junction between β-In<sub>0.5</sub>Ga<sub>1.5</sub>O<sub>3</sub> and β-AlGaO<sub>3</sub>, (010) orientation, at the in-plane lattice constant of β-Al<sub>1.25</sub>In<sub>0.25</sub>Ga<sub>0.5</sub>O<sub>3</sub>; an ML model of a dielectric-dependent hybrid + spin-orbit coupling (remark: this method failed a lab check); VBO (β-In<sub>0.5</sub>Ga<sub>1.5</sub>O<sub>3</sub> relative to β-AlGaO<sub>3</sub>): 0.1 eV
junction between YGa<sub>0.75</sub>Lu<sub>0.25</sub>O<sub>3</sub> and PbTiO<sub>3</sub>, (001) orientation, at the in-plane lattice constant of LaInO<sub>3</sub>; an ML model of a dielectric-dependent hybrid + spin-orbit coupling (remark: this method failed a lab check); VBO (YGa<sub>0.75</sub>Lu<sub>0.25</sub>O<sub>3</sub> relative to PbTiO<sub>3</sub>): -0.9 eV
junction between KTaO<sub>3</sub> and SrSn<sub>0.75</sub>Ti<sub>0.25</sub>O<sub>3</sub>, (001) orientation, at the in-plane lattice constant of NdScO<sub>3</sub>; an ML model of a dielectric-dependent hybrid + spin-orbit coupling (remark: this method failed a lab check); VBO (KTaO<sub>3</sub> relative to SrSn<sub>0.75</sub>Ti<sub>0.25</sub>O<sub>3</sub>): 0.3 eV
junction between BaZrO<sub>3</sub> and Ba<sub>0.5</sub>Ca<sub>0.5</sub>Zr<sub>0.25</sub>Hf<sub>0.75</sub>O<sub>3</sub>, (001) orientation, at the in-plane lattice constant of BiLuO<sub>3</sub>; an ML model of a dielectric-dependent hybrid + spin-orbit coupling (remark: this method failed a lab check); VBO (BaZrO<sub>3</sub> relative to Ba<sub>0.5</sub>Ca<sub>0.5</sub>Zr<sub>0.25</sub>Hf<sub>0.75</sub>O<sub>3</sub>): 0.1 eV